## Li<sub>4</sub>Ta<sub>3</sub>SbO<sub>12</sub> [R3, #146]
ML-r2SCAN results
hole polaron mass: 14.9 m_e

## AlO2 [R-3m]
ML-r²SCAN+U+rVV10 and r²SCAN+U results
hole polaron mass: 4.7 m_e

## B2O3 [P21]
ML-r²SCAN+rVV10 and r²SCAN results
hole polaron mass: 9.0 m_e

## dicalcium germanide [Pnma, #62]
ML-r2SCAN results
hole polaron mass: 0.41 m_e

## Ce2S3 [P21/c]
ML-r²SCAN+rVV10 and r²SCAN results
hole polaron mass: 6.9 m_e

## PtSe [Pnma]
ML-r2SCAN results
hole polaron mass: 0.70 m_e

## BaNbGe4N7 [P21, no. 4]
ML-r2SCAN results
hole polaron mass: 5.5 m_e

## BaPd(SeS3)2 [P-42m]
ML-r2SCAN results
hole polaron mass: 2.24 m_e

## RbRh<sub>4</sub>AuSe<sub>2</sub>O<sub>14</sub> [C2/m, #12]
ML-r2SCAN results
hole polaron mass: 4.9 m_e

## HfSnO<sub>4</sub> [P1, #1]
ML-r2SCAN results
hole polaron mass: 9.3 m_e

## Lu<sub>2</sub>CBr<sub>2</sub> [R-3m, #166]
ML-r²SCAN+rVV10 and r²SCAN results
hole polaron mass: 2.50 m_e

## sodium antimonite [R-3m, #166]
ML-r2SCAN results
hole polaron mass: 2.16 m_e

## Sr<sub>2</sub>Ca<sub>3</sub>Mo<sub>3</sub>W<sub>2</sub>O<sub>20</sub> [P1, #1]
ML-r2SCAN results
hole polaron mass: 18.0 m_e

## K3PS4 [I-43m]
ML-r2SCAN results
hole polaron mass: 4.8 m_e

## Ca<sub>4</sub>As<sub>2</sub>S [I-42d, #122]
ML-r²SCAN+rVV10 and r²SCAN results
hole polaron mass: 0.71 m_e

## Rb<sub>2</sub>YTmS<sub>4</sub> [P-1, #2]
ML-r2SCAN results
hole polaron mass: 1.70 m_e

## HfTiO4 [P-1]
ML-r2SCAN results
hole polaron mass: 7.0 m_e

## silicon monoselenide [Cmc2<sub>1</sub>, #36]
ML-r²SCAN+rVV10 and r²SCAN results
hole polaron mass: 0.90 m_e

## BaCaMgP<sub>2</sub> [Cmc2<sub>1</sub>, #36]
ML-r²SCAN+rVV10 and r²SCAN results
hole polaron mass: 0.64 m_e

## Ca4As2Te [P-1]
ML-r²SCAN+rVV10 and r²SCAN results
hole polaron mass: 0.93 m_e

## LuCuS<sub>2</sub> [P6<sub>3</sub>/mmc, #194]
ML-r2SCAN results
hole polaron mass: 1.01 m_e

## WHf<sub>4</sub>O<sub>10</sub> [P-1, #2]
ML-r2SCAN results
hole polaron mass: 5.7 m_e

## Gd<sub>3</sub>SbO<sub>3</sub> [C2/m, #12]
ML-r2SCAN results
hole polaron mass: 0.64 m_e

## AuAlTe<sub>2</sub> [Ibam, #72]
ML-r²SCAN+rVV10 and r²SCAN results
hole polaron mass: 0.332 m_e